## CuLaAsSe (C2/m), (101) surface
an ML model of the study of adsorption in HSE06+D4 (starting from r²SCAN's structures) results
adsorption energy of COOH by HSE06+D4: -0.99 eV

## La3Y3Ga8Fe2Cu3 (P4mm), (113) surface
ML-RPBE results
adsorption energy of O by RPBE: -1.93 eV

## Pd5Pt (Cmmm), (151) surface
ML-RPBE results
adsorption energy of H by RPBE: -0.44 eV

## Ni6PtP2 (P4/mmm), (112) surface plane
ML-r2SCAN results
adsorption energy of S by r2SCAN: -1.94 eV

## VBiSe (C2/m), (201) surface plane
ML-RPBE results
adsorption energy of H by RPBE: 0.40 eV

## Co3Fe (Pm-3m), (111) surface plane
an ML model of the study of adsorption in HSE06+D4 (starting from r²SCAN+rVV10's structures) results
adsorption energy of O by HSE06+D4: -0.43 eV

## GaPt6Fe5 (Immm), (123) surface plane
ML-RPBE results
adsorption energy of N by RPBE: 0.28 eV

## Mn3MoSe6 (R-3), (11-23) surface
ML-RPBE results
adsorption energy of OH by RPBE: 0.29 eV

## RhV3Hf2 (R-3m), (10-14) surface plane
an ML model of the study of adsorption in HSE06 (starting from r²SCAN+rVV10's structures) results
adsorption energy of O by HSE06: -3.32 eV

## CsScSe2 (P63/mmc), (10-10) surface
an ML model of the study of adsorption in HSE06+D4 (starting from r²SCAN+D4's structures) results
adsorption energy of CO by HSE06+D4: -0.51 eV

## In3Au (Fm-3m), (110) surface
ML-r2SCAN results
adsorption energy of F by r2SCAN: -0.70 eV

## CeNiGa2 (Cmmm), (131) surface
an ML model of the study of adsorption in HSE06 (starting from r²SCAN's structures) results
adsorption energy of N by HSE06: -1.18 eV

## ordered Sn1.5Ge1.5Se4 (R-3m), (0001) surface plane
an ML model of the study of adsorption in HSE06 (starting from r²SCAN+rVV10's structures) results
adsorption energy of CO by HSE06: -0.04 eV

## HfSi48 (Pmm2), (110) surface plane
ML-r2SCAN results
adsorption energy of CO by r2SCAN: -1.27 eV

## Pt3Ge (P-3c1), (0001) surface
ML-r2SCAN results
adsorption energy of H by r2SCAN: -0.52 eV

## ScLa3N4 (Fm-3m), (100) surface plane
ML-RPBE results
adsorption energy of O by RPBE: 0.15 eV

## InPr7O12 (P21/c), (001) surface plane
ML-RPBE results
adsorption energy of H by RPBE: 0.20 eV

## Cu3Fe (Pm-3m), (111) surface plane
ML-r2SCAN results
adsorption energy of F by r2SCAN: -0.84 eV

## Ag2ZrY3 (P4/mmm), (217) surface plane
ML-r2SCAN results
adsorption energy of CH3 by r2SCAN: -0.25 eV

## AlBe4Y (F-43m), (100) surface plane
ML-RPBE results
adsorption energy of H by RPBE: -0.66 eV

## Au3PdMo7Ca (P42mc), (001) surface plane
an ML model of the study of adsorption in HSE06 (starting from r²SCAN's structures) results
adsorption energy of H by HSE06: -0.25 eV

## La2OSe2 (Cmc21), (110) surface plane
ML-RPBE results
adsorption energy of O by RPBE: 0.97 eV

## PtLa2Te (R-3m), (0001) surface plane
an ML model of the study of adsorption in HSE06 (starting from r²SCAN+rVV10's structures) results
adsorption energy of CO by HSE06: -1.24 eV

## AlSc2ZrY2O2 (P21/m), (001) surface plane
ML-RPBE results
adsorption energy of Cl by RPBE: -2.83 eV

## C5H11NO2 (Pnma), (121) surface plane
ML-RPBE results
adsorption energy of N by RPBE: 2.38 eV

## Nb8AsS (P4mm), (100) surface
ML-RPBE results
adsorption energy of O by RPBE: -2.39 eV

## CrLaSrTe3 (Pnma), (101) surface plane
ML-RPBE results
adsorption energy of N by RPBE: -0.31 eV

## TaInO4 (P21/c), (11-1) surface plane
ML-r2SCAN results
adsorption energy of Cl by r2SCAN: 0.36 eV

## Y2SrO4 (Cmcm), (130) surface plane
an ML model of the study of adsorption in HSE06 (starting from r²SCAN's structures) results
adsorption energy of F by HSE06: 0.53 eV

## ordered Ti0.75Zr0.25C (R-3m), (01-18) surface plane
an ML model of the study of adsorption in HSE06 (starting from r²SCAN+rVV10's structures) results
adsorption energy of CO by HSE06: -1.37 eV

## ZnGa5FeCo4Sn3 (Pmm2), (001) surface
ML-RPBE results
adsorption energy of H by RPBE: -0.21 eV

## CuPd5Te (P4/mmm), (001) surface plane
ML-RPBE results
adsorption energy of OH by RPBE: 0.98 eV